Surrogate-model predictions

At the ML-predicted r²SCAN+rVV10 level, antifluorite diiridium phosphide (111) deposited on trigonal lanthanum oxysulfide (0001) (remark: this method failed a lab check: work of separation) shows a separation work of 1.6 J/m^2.

According to ML-predicted r²SCAN+rVV10, tetragonal NbPd$_3$(101) deposited on hexagonal chromium aluminum carbide (0001) has a separation work of 4.8 J/m^2.

At the ML-predicted r²SCAN+rVV10 level, orthorhombic hafnium pentatelluride (010) deposited on α-Al(100) shows a separation work of 0.5 J/m^2.

According to ML-predicted r²SCAN+rVV10, Mo-terminated trimolybdenum silicide (110) with a silver(001) overlayer (remark: this method has passed no lab check, and failed one on pairs that react) has an ideal work of separation (W$_{sep}$) of 2.6 J/m^2.

According to ML-predicted r²SCAN+rVV10, tetragonal Sr$_4$As$_2$O(001) deposited on spinel magnesium indium sulfide (100) has a separation work of 0.9 J/m^2.

According to ML-predicted r²SCAN+rVV10, rhombohedral LaCuO$_3$(01$\bar{1}$2) deposited on MoSi2-type TaNi$_2$(112) has a separation work of 6.1 J/m^2.

At the ML-predicted r²SCAN+rVV10 level, cubic gallium nitride (110) deposited on rhombohedral aluminum carbide (0001) shows a separation work of 1.6 J/m^2.

According to ML-predicted r²SCAN+rVV10, P-62m TaN(11-20) on P-3m1 Mg3Sb2(10-11) (remark: this method failed a lab check: work of separation) has a separation work of 1.1 J/m^2.

At the ML-predicted r²SCAN+rVV10 level, antifluorite dirhodium phosphide (110) deposited on orthorhombic lanthanum gallate (001) (remark: this method failed a lab check: work of separation) shows a separation work of 1.4 J/m^2.

At the ML-predicted r²SCAN+rVV10 level, tetragonal silver orthosilicate (101) deposited on hexagonal boron nitride (0001) shows a separation work of 0.5 J/m^2.

At the ML-predicted r²SCAN+rVV10 level, Pmmn Ag3Sn(021) on P-3m1 AgScSe2(10-12) (remark: this method failed a lab check: work of separation) shows a separation work of 0.9 J/m^2.

At the ML-predicted r²SCAN+rVV10 level, rutile ruthenium dioxide (100) deposited on orthorhombic perovskite SRO(100) shows a separation work of 2.4 J/m^2.

At the ML-predicted r²SCAN+rVV10 level, Hf(0001) on W5Si3(101) (W5Si3 structure) (remark: this method has passed no lab check, and failed one on pairs that react) shows an ideal work of separation (W$_{sep}$) of 4.5 J/m^2.

At the ML-predicted r²SCAN+rVV10 level, tetragonal Zr$_5$Te$_4$(100) deposited on pyrochlore lanthanum zirconate (110) (remark: this method failed a lab check: work of separation) shows a separation work of 1.1 J/m^2.

At the ML-predicted r²SCAN+rVV10 level, L12 ScRh$_3$(110) deposited on delafossite PtCoO$_2$(0001) shows a separation work of 5.2 J/m^2.

At the ML-predicted r²SCAN+rVV10 level, orthorhombic niobium monoboride (010) deposited on hexagonal chromium aluminum carbide (0001) shows a separation work of 4.9 J/m^2.